Surrogate-model predictions

## orthorhombic Si2N2O, I on O's site next to Ta on Si's site
ML-HSE06 results
complex binding energy for total charge +1: 1.07 eV

## 4H-SiC, As_C-H_i pair
ML-estimated HSE06 results
binding energy (Fermi level at mid-gap): 0.37 eV

## HfZrO4 (Pc), In occupying one Hf site adjacent to Y on the Hf sublattice, an ordered alloy
ML-predicted HSE06 results
energy released by the reaction In_Hf(0) + Y_Hf(0) → In_Hf–Y_Hf(0): 0.79 eV

## monoclinic ZrO2, Ti_Zr-Co_i complex
ML-HSE06 results
association energy for Ti_Zr(-1) + Co_i(+1) → Ti_Zr–Co_i(0): 0.64 eV